Estimates, from a fitted model

# ML-estimated direct band gap [electron volts]
Hg$_5$Si$_3$S$_{12}$ = 2.72
AgCr0.4Fe0.6O2 = 2.01
Sr$_2$Ir$_2$S$_7$ = 1.44
RhSi$_3$P$_3$ = 1.79
Zn2InSi2N5 = 4.17
Cs$_2$Ti$_{0.95}$Cu$_{0.05}$Cl$_6$ = 2.68
InSBr = 3.47
Fe$_2$PbSe$_4$ = 0.84